Calculated results with some random noise added

At the approximate HSE06 level, N substituting for O and Sr occupying one Hf site side by side in polar orthorhombic HfO2 (remark: the host may rearrange around N_O–Sr_Hf(+5); N_O–Sr_Hf(+5) may not be converged; the host may rearrange around N_O–Sr_Hf(+3)) shows a ε(+5/+3) − E_V of 0.99 eV.
According to approximate HSE06, scandium replacing a silicon atom beside oxygen replacing a carbon atom in 4H-SiC has a binding energy of the complex formed via O_C(0) + Sc_Si(-1) → O_C–Sc_Si(-1) of 1.72 eV.
According to approximate HSE06, a nearest-neighbor pair of a La_Hf substitution and Al substituting for Zr in HfZrO4 (Pc) (an ordered alloy) has a binding energy evaluated at the conduction band's bottom of 0.68 eV.
At the approximate HSE06 level, zirconium at a gallium site beside sulfur replacing an oxygen atom in monoclinic Ga2O3 shows a binding energy (positive if they attract) (Fermi level at mid-gap) of -0.4 eV.
According to approximate HSE06, a complex of substitutional carbon on the oxygen sublattice and a Ge_Al substitution in α-Al2O3 (remark: C_O–Ge_Al(+4) may not be converged; C_O–Ge_Al(+3) has rearranged away from the named sites; the host may rearrange around C_O–Ge_Al(+4)) has a thermodynamic charge transition level (+4/+3) from the valence band of 1.6 eV.
At the approximate HSE06 level, the F_N-Li_Ga pair in wurtzite GaN (P63mc) shows a thermodynamic +1/0 level above the valence band of 0.15 eV.
At the approximate HSE06 level, a nearest-neighbor pair of Ga substituting for Zr and a Ga_Zr substitution in monoclinic ZrO2 shows a position of the 0/-2 level above the VBM of 2.23 eV.
At the approximate HSE06 level, Se on Si's site next to Sn on Si's site in silicon shows a +1/0 level, VBM-referenced of 1.09 eV.
According to approximate HSE06, the N-on-O substitution adjacent to Zr on the La sublattice in hexagonal La2O3 (P-3m1) (remark: the host may rearrange around N_O–Zr_La(+5); N_O–Zr_La(+5) may not be converged) has a location of ε(+5/+3) above the valence band edge of 1.72 eV.